Estimates, from a fitted model

compound | ML-estimated linear thermal expansion coefficient [10⁻⁶ K⁻¹]
GaGe₂Si₆Co₉Tm₃: 10.0
Ru₀.₉Au₀.₁: 7.3
Mo₃SnO₈: 6.1
Mg₃P₂H₄O₁₀: 11.4
Na₀.₉₈In₀.₅₈Co₀.₄₂O₂: 12.4
Cu0.2Rh0.8: 9.5
HfNi5Ga2O10: 10.1
LiBiS2O8: 15.0
Nb2As: 8.9
indigane: 24.7
DyLiSi: 12.9
AuGa4: 18.3
Ga₆As: 14.7
BaTl2SiS6: 17.2
Mo₀.₀₈V₀.₉₂: 8.5
InYBa₂S₅: 11.9
Mg₀.₉Cd₀.₁Ag₀.₉₅Sb: 20.4
Br₅PdTb: 23.6
SmRbF₄: 19.3
Al₂₀Na₃: 20.7
Mn₂Lu (#227): 14.4
PdCoFeCr: 14.1
FeLiS₂: 13.6
V₀.₆W₀.₄: 7.2
Lu₁.₉₈Yb₀.₀₂O₃: 7.8
Os₄Cr: 6.2
Pb0.999Ca0.01C0.991O3: 24.3
Hf₀.₇₅Ta₀.₂₅C₀.₉₃: 7.4
Zn₃Zr₃N: 10.5
Co₅Nd₃O₁₂: 8.8
InRbP₂S₇ (#14): 19.3
Cs₃LiMo₂O₈: 30.2